Task: estimate the ML-r2SCAN with HSE06 band edges result for the interface between AuCu3 and 4H-SiC(0001) (remark: this method failed a lab check).
Answer: Ec − EF at the interface 1.63 eV

Task: estimate the ML-r2SCAN+rVV10 result for P6/mmm NbAu2(11-20) on Im-3m W(110) (remark: this method failed a lab check).
Answer: work of separation W_sep 4.96 J/m^2

Task: estimate the ML-r2SCAN result for monoclinic FeTi6N3 in P2_1/m.
Answer: bare plasma frequency ωpl 1.84 eV

Q: What does ML-r2SCAN with hybrid band edges give for AlLaO3 deposited on AlGaAs2 (remark: a learned potential made the glass; this method failed a lab check)?
A: The electron barrier height is 1.53 eV.

Task: estimate the ML-r2SCAN result for a (11-23) slab of hexagonal Ti4AsN3 in P6_3/mmc.
Answer: surface energy σ 1.84 J/m^2

Task: estimate the ML-r2SCAN result for tetragonal Ag4SnSb in P4mm.
Answer: electrical resistivity at 300 K 15.5 μΩ·cm

Task: estimate the ML-r2SCAN result for a (11-20) slab of rhombohedral Ca3Zn8Al in R3m.
Answer: work function φ 3.59 eV

Q: What does ML-HSE06 give for amorphous Si96Y4 oxynitride with 31% N (remark: a learned potential made the glass)?
A: The predicted band gap including tail states is 4.58 eV.

Q: What does ML-r2SCAN give for a (101) slab of orthorhombic CsUTaO6 in Imma?
A: The surface energy σ is 0.82 J/m^2.

Task: estimate the ML-HSE06 + spin-orbit coupling result for the interface of InP with In0.0625Al0.9375As0.5625Sb0.4375, (001) orientation, at the in-plane lattice constant of GaP0.3125Sb0.6875 (remark: this method failed a lab check).
Answer: hole barrier from the first layer into the second layer -0.41 eV

Q: What does ML-HSE06 + spin-orbit coupling give for the interface of ZnS1−xSex (x = 0.875) with AlAs, (001) orientation, at the in-plane lattice constant of ZnTe (remark: this method failed a lab check)?
A: The electron barrier from the first layer into the second layer is 0.21 eV.

Task: estimate the ML-r2SCAN+rVV10 result for ML Bi2Te3 supported on HfSiS.
Answer: unrelaxed interfacial cleavage energy 0.30 J/m^2